Crystal & Method & Remark & Electron barrier [eV] \\
\hline
a-Y0.9Ge0.1O1.55 deposited on GaN & ML-r2SCAN with hybrid band edges & a learned potential made the glass; this method failed a lab check & 1.4 \\
a-Ta2Zr2O9 deposited on GaN & ML-r2SCAN with hybrid band edges & a learned potential made the glass; this method failed a lab check & 1.3 \\
a-Lu0.9Zr0.1O1.55 deposited on Si & ML-r2SCAN with hybrid band edges & a learned potential made the glass; this method failed a lab check & 1.7 \\
a-Sc0.6Si0.4O1.7 deposited on ML MoS2 & ML-r2SCAN with hybrid band edges & a learned potential made the glass; this method failed a lab check & 2.6 \\
a-Be0.6Nb0.4O1.6 deposited on ML WS2 & ML-r2SCAN with hybrid band edges & a learned potential made the glass; this method failed a lab check & 0.8 \\
amorphous Sc0.6Lu0.4O1.5 on monolayer MoS2 & ML-r2SCAN with hybrid band edges & a learned potential made the glass; this method failed a lab check & 3.1 \\
a-Al0.6B0.4O1.09N0.27 deposited on GaN & ML-r2SCAN with hybrid band edges & a learned potential made the glass; this method failed a lab check & 3.2 \\
a-MgO0.86N0.1 deposited on ML WS2 & ML-r2SCAN with hybrid band edges & a learned potential made the glass; this method failed a lab check & 2.2 \\